The numbers that follow are not calculations or measurements: all are machine-learned estimates of what the specified method would give. Some random noise has been added.

Note that the ML-predicted r²SCAN+rVV10 work of separation for the interface between Ru(0001) and Nb2O5(111) containing 3/4 ML of nitrogen (remark: this method failed a lab check: a work of adhesion's change between two substrates) is 0.3 J/m2.
The relaxed separation work that ML-predicted r²SCAN+rVV10 assigns to a layer of NiAl(110) on a substrate of Y-terminated YB2(11-21) with sulfur at 0.12 monolayer coverage sandwiched between them (remark: this method has passed no lab check, and failed one on pairs that react) is 1.24 J/m2.
Entry for an interface holding chlorine at 12.9 atoms per nm² between Cu(111) and TaN-terminated ε-TaN-type TaN(11-21) (remark: this method has passed no lab check, and failed one on pairs that react): ML-predicted r²SCAN+rVV10 relaxed interfacial work of separation = 2.1 J/m2.
The ML-predicted r2SCAN relaxed adhesion energy (work per area to split the interface, minimized over which surface keeps the impurity) for W2C(101) covered first with a sheet density of 3.5e14 sulfur atoms per cm² and then with Zn(0001) (remark: not checked against measurements) is 0.9 J/m2.
Modelling Sr-terminated SrHfO3(010) coated with Mo(110), with zirconium at a dose of 1.1e15 cm^-2 at the boundary (remark: not checked against measurements) with ML-predicted r2SCAN, one finds that the work of adhesion (energy per area to part the interface into relaxed surfaces, leaving the impurity where the energy is lower) is 0.9 J/m2.
Density functional theory with ML-predicted r2SCAN puts the interfacial work of separation for Sb(0001) on AlN(11-20) with oxygen impurities at 7.5e14 cm⁻² where the two meet (remark: not checked against measurements) at 0.55 J/m2.
Evaluating the relaxed film-substrate work of separation for C49-type TiSi2(010) covered first with 1.71 ML of fluorine and then with Bi(0001) (remark: this method has passed no lab check, and failed one on pairs that react) with ML-predicted r²SCAN+rVV10 gives 0.5 J/m2.
This section concerns Au(001) on WO3(001) with 0.31 ML of carbon where the two meet (remark: not checked against measurements), whose relaxed interfacial work of separation in ML-predicted r2SCAN is 0.2 J/m2.
Entry for the Cu(001)/CoSi(110) interface after the addition of oxygen at 3.7 atoms per nm² (remark: this method has passed no lab check, and failed one on pairs that react): ML-predicted r²SCAN+rVV10 relaxed separation energy per unit area = 1.87 J/m2.
Property: relaxed work of separation (cost per unit area of detaching the film, with the impurity on the more favourable face); system: an overlayer of Cd(0001) on tetragonal zirconia-type HfO2(001) with titanium at 13.5 atoms per nm² at the buried interface (remark: this method failed a lab check: a work of adhesion's change between two substrates); ML-predicted r²SCAN+rVV10 value: about 2.2 J/m2.
The ML-predicted r²SCAN+rVV10 prediction for the relaxed interfacial work of separation of the Ir(001)/TiN(001) stack with 7.5e14 aluminum atoms per square centimetre between the layers (remark: this method has passed no lab check, and failed one on pairs that react) is 2.28 J/m2.
For Sn(100) on ε-TaN-type TaN(10-11) with 6.3e14 atoms/cm² of sulfur between them (remark: not checked against measurements), the ML-predicted r2SCAN relaxed work of adhesion is about 0.2 J/m2.
Density functional theory with ML-predicted r²SCAN+rVV10 puts the impurity-modified work of separation for In(101) on polar orthorhombic hafnia-type HfO2(100) with hydrogen at an areal density of 4.0 nm^-2 where the two meet (remark: this method failed a lab check: a work of adhesion's change between two substrates) at 0.6 J/m2.
The ML-predicted r2SCAN interfacial work of separation (both surfaces relaxed, impurity retained by the one that binds it more strongly) for NbB(010) coated with Mo(110), with 0.83 ML of chlorine at the boundary (remark: not checked against measurements) is about 1.3 J/m2.
The predicted relaxed work of adhesion for the Cr(110)/YOF(0001) interface after the addition of fluorine impurities at 1.0e15 cm⁻² (remark: this method failed a lab check: a work of adhesion's change between two substrates), using ML-predicted r²SCAN+rVV10, is about 0.6 J/m2.
The ML-predicted r²SCAN+rVV10 data give the work of separation (relaxed, with the impurity staying on whichever surface gives the lower energy) for NiAl(110) in contact with ReB2(11-20) across an interface containing 6.7 atoms/nm² of carbon (remark: this method has passed no lab check, and failed one on pairs that react) as 3.58 J/m2.
With exchange and correlation described by ML-predicted r²SCAN+rVV10, the relaxed separation energy per unit area for Co(0001)/AlN(10-10) with a sheet density of 4.1e14 chlorine atoms per cm² between film and substrate (remark: this method failed its lab check) is 0.53 J/m2.
For Ti(0001) on WC-terminated W2C(110) with magnesium at 2.5 atoms per nm² between them (remark: not checked against measurements), the ML-predicted r2SCAN impurity-modified work of separation is 4.5 J/m2.
